Approximate values from a learned model for possibly hypothetical materials (not first-principles results):

Crystal & Symmetry & System & Functional & Result \\
\hline
barium calcium ruthenium oxide (Ba3CaRuO6) & R-3c & (10-11)-oriented surface, from the bulk band edges & ML-r2SCAN & EA 2.01 eV \\
yttrium indium gallium antimonide (Y3InGa2Sb3) & R-3 & - & ML-r2SCAN & longitudinal elastic wave velocity (vl) 4.03 km/s \\
SrAgIn14 & Cm & - & ML-r2SCAN & imaginary part of the dielectric constant due to interband transitions at 1.5 eV 41.9 \\
YbNSn & P-62m & - & ML-r2SCAN & longitudinal elastic wave velocity (vl) 4.04 km/s \\
cadmium(II) iodide & Pnma & - & ML-r2SCAN+rVV10 & electron m* (∥ c) 0.93 mₑ \\
Ir3RhCu intermetallic & P21/m & - & ML-r2SCAN & C66 155.2 GPa \\
Hg3NF3 & R3m & - & ML-r2SCAN & E_ZPE 37.5 meV/atom \\
gadolinium palladium copper phosphide (Gd2Pd3CuP4) & P-4m2 & - & ML-r2SCAN & imaginary part of the dielectric constant due to interband transitions at 1 eV 27.2 \\
RbSn(SO4)F & P-1 & - & ML-r2SCAN + SOC & spin-splitting coefficient αCB 0.0000 eV Å \\
Zn2V3Mn intermetallic & R-3m & - & ML-r2SCAN & spin polarisation of the current 2 % \\
RaAlSiH & P3m1 & - & ML-r2SCAN & gap to the next-higher conduction band 1.39 eV \\
LiLa2AlBiRuS6 & P1 & - & ML-r2SCAN shifted to the HSE06 gap & birefringence in the long-wavelength limit 0.259 \\